{"formula": "FeNi4Rh2", "sg": "C2/m", "xc": "ML-r²SCAN", "largest intraband plasma frequency [eV]": 4.98}